Output of a DFT surrogate for materials that may not exist (not simulated directly):

non-crystalline Co-B-Zr (20 at.% B and 3 at.% Zr, balance Co)
functional: ML-r²SCAN
remark: a learned potential made the glass; the modulus is about 15% above a fully relaxed glass's
Young's modulus: 176 GPa

amorphous Mo38B27Al35
functional: ML-r²SCAN
remark: a learned potential made the glass; the modulus is about 15% above a fully relaxed glass's
Young's modulus: 199 GPa

non-crystalline Fe-Si-Co (35 at.% Si and 28 at.% Co, balance Fe)
functional: ML-r²SCAN
remark: a learned potential made the glass; the modulus is about 15% above a fully relaxed glass's
Young's modulus: 179 GPa

SiB1.5C3.75 glass (2.708 g/cc)
functional: ML-r²SCAN+rVV10
remark: a learned potential made the glass
Young's modulus: 313 GPa

B-N-Fe glass (28 at.% N and 9 at.% Fe, balance B, 2.552 g/cc)
functional: ML-r²SCAN+rVV10
remark: a learned potential made the glass
Young's modulus: 314 GPa

hafnium lutetium oxide glass (Hf0.65Lu0.35O1.825)
functional: ML-r²SCAN+rVV10
remark: a learned potential made the glass
Young's modulus: 139 GPa

hafnium silicon niobium tellurium oxide glass (Hf0.76Si0.11Nb0.09Te0.04O2.045)
functional: ML-r²SCAN+rVV10
remark: a learned potential made the glass
Young's modulus: 126 GPa

zinc magnesium germanium oxide glass (Zn0.7Mg0.17Ge0.13O1.13)
functional: ML-r²SCAN+rVV10
remark: a learned potential made the glass
Young's modulus: 92 GPa

AlYSiBON glass (23.6 at.% Al, 6.3 at.% Y, 6.3 at.% Si, 5.9 at.% B, 41.1 at.% O and 16.8 at.% N)
functional: ML-r²SCAN+rVV10
remark: a learned potential made the glass
Young's modulus: 139 GPa

Si0.087B0.551N0.362:H glass (31 at.% H, 1.649 g/cc)
functional: ML-r²SCAN+rVV10
remark: a learned potential made the glass
Young's modulus: 72 GPa

SiBON glass (29.5 at.% Si, 7.4 at.% B, 49.2 at.% O and 13.9 at.% N)
functional: ML-r²SCAN+rVV10
remark: a learned potential made the glass
Young's modulus: 84 GPa

amorphous Te62N38 oxide
functional: ML-r²SCAN+rVV10
remark: a learned potential made the glass
Young's modulus: 45.5 GPa

amorphous Zr57La43 oxynitride with 32% N
functional: ML-r²SCAN+rVV10
remark: a learned potential made the glass
Young's modulus: 104 GPa

aluminum hafnium scandium oxide glass (Al0.41Hf0.34Sc0.25O1.67)
functional: ML-r²SCAN+rVV10
remark: a learned potential made the glass
Young's modulus: 147 GPa

boron calcium silicon aluminum oxide glass (B0.45Ca0.26Si0.22Al0.07O1.48)
functional: ML-r²SCAN+rVV10
remark: a learned potential made the glass
Young's modulus: 59 GPa

tin tungsten magnesium oxide glass (Sn0.47W0.34Mg0.19O2.15)
functional: ML-r²SCAN+rVV10
remark: a learned potential made the glass
Young's modulus: 84 GPa

aluminum hafnium lutetium oxide glass (Al0.42Hf0.33Lu0.25O1.665)
functional: ML-r²SCAN+rVV10
remark: a learned potential made the glass
Young's modulus: 139 GPa

amorphous As83Li17 oxide
functional: ML-r²SCAN+rVV10
remark: a learned potential made the glass
Young's modulus: 47.2 GPa

ZnTe4 glass
functional: ML-r²SCAN+rVV10
remark: a learned potential made the glass
Young's modulus: 22.5 GPa

Si0.363C0.484N0.154:H glass (9 at.% H, 2.887 g/cc)
functional: ML-r²SCAN+rVV10
remark: a learned potential made the glass
Young's modulus: 281 GPa

C-H-Al glass (30 at.% H and 13 at.% Al, balance C, 2.476 g/cc)
functional: ML-r²SCAN+rVV10
remark: a learned potential made the glass
Young's modulus: 259 GPa

Sc-C-N-H glass (31 at.% C, 19 at.% N and 13 at.% H, balance Sc, 2.214 g/cc)
functional: ML-r²SCAN+rVV10
remark: a learned potential made the glass
Young's modulus: 146 GPa

amorphous As26Sb26Al12Se36
functional: ML-r²SCAN+rVV10
remark: a learned potential made the glass
Young's modulus: 28.8 GPa

tantalum aluminum niobium oxide glass (Ta0.39Al0.37Nb0.24O2.13)
functional: ML-r²SCAN+rVV10
remark: a learned potential made the glass
Young's modulus: 95 GPa

zinc silicon gallium tin oxide glass (Zn0.44Si0.24Ga0.17Sn0.15O1.475)
functional: ML-r²SCAN+rVV10
remark: a learned potential made the glass
Young's modulus: 94 GPa

aluminum niobium hafnium silicon oxide glass (Al0.47Nb0.32Hf0.18Si0.03O1.925)
functional: ML-r²SCAN+rVV10
remark: a learned potential made the glass
Young's modulus: 120 GPa

Se-Ge-S-Ti glass (29 at.% Ge, 27 at.% S and 14 at.% Ti, balance Se)
functional: ML-r²SCAN+rVV10
remark: a learned potential made the glass
Young's modulus: 29.9 GPa

AlTeScON glass (23.4 at.% Al, 9.1 at.% Te, 7.2 at.% Sc, 52.4 at.% O and 7.8 at.% N)
functional: ML-r²SCAN+rVV10
remark: a learned potential made the glass
Young's modulus: 117 GPa

barium lead silicon oxide glass (Ba0.51Pb0.3Si0.19O1.19)
functional: ML-r²SCAN+rVV10
remark: a learned potential made the glass
Young's modulus: 36.0 GPa

amorphous Al46Hf33Zn21 oxynitride with 15% N
functional: ML-r²SCAN+rVV10
remark: a learned potential made the glass
Young's modulus: 143 GPa

Te-Ga-Se-Ge glass (27 at.% Ga, 19 at.% Se and 18 at.% Ge, balance Te)
functional: ML-r²SCAN+rVV10
remark: a learned potential made the glass
Young's modulus: 31.0 GPa

non-crystalline Ni-B-Cu (28 at.% B and 19 at.% Cu, balance Ni)
functional: ML-r²SCAN
remark: a learned potential made the glass; the modulus is about 15% above a fully relaxed glass's
Young's modulus: 137 GPa